Learned estimates of DFT results for known or invented materials (not calculations)

Formula, Space group, Case, Functional, E_vac − E_VBM [eV]
Zn₃FeN₃, P6₃/m, "(101̄1) facet, from the bulk band edges", ML-r2SCAN, 4.36
Ag2NiVS4, P-42m, "(001) surface, from the bulk band edges", ML-r2SCAN, 4.44
SrMgLaYO₆, Pc, "(010) facet, from the bulk band edges", ML-HSE06, 6.49
NiNa₂(CO₃)₂, R3̄, "(0001) facet, from the bulk band edges", ML-HSE06, 5.80
AgMgH3, R-3c, "(0001) surface, from the bulk band edges", ML-r2SCAN, 5.36
MgSr₄O₁₀, P1̄, "(011̄) facet, from the bulk band edges", ML-HSE06, 5.27
Sc₂Cr₆S₉O₃, Cm, "(010) facet, from the bulk band edges", ML-r2SCAN, 5.48
CuAlS₄, P2₁/m, "(001) facet, from the bulk band edges", ML-r2SCAN, 5.32
Sr3Mg2Cu2P4, P-3m1, "(0001) surface, from the bulk band edges", ML-r2SCAN, 2.62
CdSr₄O₅, C2/m, "(101) facet, from the bulk band edges", ML-HSE06, 4.75
C3H12B5NO10, P-1, "(10-4) surface, from the bulk band edges", ML-r2SCAN+rVV10, 7.18
Zn₂SnO₄, Cmmm, "(111) facet, from the bulk band edges", ML-r2SCAN, 6.45